Machine-learning estimates, not calculations

When Pm-3m MgAg(111) on P-3m1 CaZn2As2(10-11) is calculated with ML-predicted r²SCAN+rVV10 (remark: this method failed a lab check: work of separation), the separation work is 1.1 J/m².
When hexagonal La(0001)/hexagonal ZrNi3(10-11) is calculated with ML-predicted r²SCAN+rVV10, the separation work is 3.7 J/m².
We ran ML-predicted r²SCAN+rVV10 on hexagonal Tc(10-11)/hexagonal YSi2(10-11) and found that its separation work is 3.8 J/m².
We ran ML-predicted r²SCAN+rVV10 on tetragonal ZrO2(001)/rhombohedral NaHoS2(10-14) and found that its separation work is 0.7 J/m².
When cubic PtAl(111)/rhombohedral CrGeTe3(0001) is calculated with ML-predicted r²SCAN+rVV10 (remark: this method failed a lab check: work of separation), the separation work is 1.4 J/m².
When cubic AuZn(111)/rhombohedral NiTiO3(0001) is calculated with ML-predicted r²SCAN+rVV10 (remark: this method failed a lab check: work of separation), the separation work is 1.6 J/m².
We ran ML-predicted r²SCAN+rVV10 on Fm-3m ThN(111) on Im-3m Ta(110) and found that its separation work is 3.4 J/m².
When tetragonal Gd2BiO2(103)/orthorhombic NiSb2(010) is calculated with ML-predicted r²SCAN+rVV10, the separation work is 0.9 J/m².
We ran ML-predicted r²SCAN+rVV10 on I41/amd ThSiO4(110) on P63mc GaN(10-10) and found that its separation work is 1.1 J/m².
When cubic Ir2P(110)/tetragonal MgGeP2(100) is calculated with ML-predicted r²SCAN+rVV10 (remark: this method failed a lab check: work of separation), the separation work is 2.5 J/m².
We ran ML-predicted r²SCAN+rVV10 on orthorhombic AlGaN2(010) [wurtzite (10-10)]/hexagonal MoTe2(0001) and found that its separation work is 0.5 J/m².
We ran ML-predicted r²SCAN+rVV10 on the Ag(111)/calcite-type MgCO3(10−14) interface (remark: this method failed a lab check: a work of adhesion's change between two substrates) and found that its ideal work of separation (W_sep) is 0.5 J/m².
We ran ML-predicted r²SCAN+rVV10 on cubic BeS(110)/tetragonal Zr3GeO8(001) and found that its separation work is 1.1 J/m².
We ran ML-predicted r²SCAN+rVV10 on orthorhombic YSi(001)/monoclinic ZrO2(110) (remark: this method failed a lab check: work of separation) and found that its separation work is 1.3 J/m².
We ran ML-predicted r²SCAN+rVV10 on Fddd TiGe2(001) on R-3 NaBiO3(0001) (remark: this method failed a lab check: work of separation) and found that its separation work is 4.1 J/m².
When hexagonal ZrNi3(10-11)/orthorhombic YCuS2(100) is calculated with ML-predicted r²SCAN+rVV10 (remark: this method failed a lab check: work of separation), the separation work is 2.1 J/m².
We ran ML-predicted r²SCAN+rVV10 on hexagonal Pd2Ge(11-21)/cubic CoSb3(110) (remark: this method failed a lab check: work of separation) and found that its separation work is 2.1 J/m².
When orthorhombic ScGe2(010)/orthorhombic K2SO4(001) is calculated with ML-predicted r²SCAN+rVV10 (remark: this method failed a lab check: work of separation), the separation work is 0.5 J/m².
When hexagonal Pd2Ge(10-10)/cubic Co2MnSi(111) is calculated with ML-predicted r²SCAN+rVV10, the separation work is 3.9 J/m².
When tetragonal IrO2(101)/tetragonal Ga2AsP(001) [zincblende (100)] is calculated with ML-predicted r²SCAN+rVV10 (remark: this method failed a lab check: work of separation), the separation work is 1.6 J/m².
We ran ML-predicted r²SCAN+rVV10 on Rh(001) on ThO2(110) (fluorite structure) (remark: this method failed a lab check: a work of adhesion's change between two substrates) and found that its ideal work of separation (W_sep) is 1.6 J/m².
We ran ML-predicted r²SCAN+rVV10 on trigonal Se(10-10)/monoclinic HfO2(10-1) and found that its separation work is 0.5 J/m².
When the Pd(111)/rock salt-type NaF(001) interface is calculated with ML-predicted r²SCAN+rVV10 (remark: this method failed a lab check: a work of adhesion's change between two substrates), the ideal work of separation (W_sep) is 0.5 J/m².
When orthorhombic Sc2S3(001)/cubic YNiBi(110) is calculated with ML-predicted r²SCAN+rVV10, the separation work is 1 J/m².